Machine-learning estimates, not calculations

1. SnO₂(100) on FeAs₂(010): ML-r2SCAN+rVV10 separation work 1.02 J m⁻²
2. Mg(0001) on Bi₂Te₂Se(0001): ML-r2SCAN+rVV10 (remark: this method failed a lab check: work of separation) separation work 0.48 J m⁻²
3. P6/mmm HfB2(10-11) on Pm-3m TmTl(110): ML-r2SCAN+rVV10 separation work 2.66 J m⁻²
4. ZnF₂(110) on Ag₂MoO₄(110): ML-r2SCAN+rVV10 separation work 0.67 J m⁻²
5. ThIr₅(10-10) on Ho(10-11): ML-r2SCAN+rVV10 separation work 4.53 J m⁻²
6. Hf₂N₂S(01-11) on Ba₂HfS₄(001): ML-r2SCAN+rVV10 separation work 0.56 J m⁻²
7. Cd(0001)/PbWO₄(101) (scheelite structure) interface: ML-r2SCAN+rVV10 (remark: this method failed a lab check: a work of adhesion's change between two substrates) ideal work of separation (W_sep) 0.43 J m⁻²
8. Fm-3m BaS(100) on I-42m Cu2CdGeTe4(001): ML-r2SCAN+rVV10 separation work 0.67 J m⁻²
9. Pbam Y4C5(010) on P21/c MoO2(010): ML-r2SCAN+rVV10 separation work 2.11 J m⁻²
10. Rh(100) on InS(100): ML-r2SCAN+rVV10 (remark: this method failed a lab check: work of separation) separation work 2.4 J m⁻²
11. TbZn(100) on Ag₃Sn(001): ML-r2SCAN+rVV10 separation work 2.39 J m⁻²
12. V₂C(110) on NbSe₃(001): ML-r2SCAN+rVV10 separation work 3.83 J m⁻²
13. ZrB₁₂(110) on Ca₂PI(10-14): ML-r2SCAN+rVV10 (remark: this method failed a lab check: work of separation) separation work 1.5 J m⁻²
14. FeAl₃Si₂(001) on Cu₃Au(100): ML-r2SCAN+rVV10 separation work 3.42 J m⁻²
15. CoAl(100) on V₂C(110): ML-r2SCAN+rVV10 separation work 5.97 J m⁻²
16. Ru(10-11) on Sr₃SnO(100): ML-r2SCAN+rVV10 separation work 2.42 J m⁻²